Throughout this document, values are a machine-learned model's estimates of what the named functional would produce, not calculations or measurements. Some random noise has been added.

If you need the relaxed work of separation (impurity left on the energetically preferred surface) for Zr(0001) on Ti-ended TiB2(0001) (aluminium diboride structure) with an amount of N equivalent to 0.17 ML between them (remark: this method has passed no lab check, and failed one on pairs that react), surrogate r2SCAN+rVV10 gives 4.5 J/m2.
Q: What is the surrogate r2SCAN+rVV10 relaxed interfacial work of separation for In(101)/MgF2(110) (rutile structure) with 2.0 Cl atoms per square nanometre between film and substrate (remark: this method failed a lab check: a work of adhesion's change between two substrates)? A: 0.57 J/m2.
Result for a layer of NiAl(110) on a substrate of α-MoB-type WB(110) with N at 2.7 atoms per nm² sandwiched between them (remark: this method has passed no lab check, and failed one on pairs that react), surrogate r2SCAN+rVV10 level, relaxed work of adhesion: about 2.74 J/m².
Entry for Rh(111) on Sr-ended orthorhombic perovskite-type SrHfO3(101) with 5.3 atoms/nm² of B where the two meet (remark: this method failed a lab check: a work of adhesion's change between two substrates): surrogate r2SCAN+rVV10 relaxed work of separation = 2.51 J/m2.
System: the Y(0001)/polar orthorhombic hafnia-type HfO2(210) stack with O at a coverage of 1/3 ML between the layers (remark: this method failed a lab check: a work of adhesion's change between two substrates); functional: surrogate r2SCAN+rVV10; work of adhesion (energy per area to part the interface into relaxed surfaces, leaving the impurity where the energy is lower): 2.27 J/m².
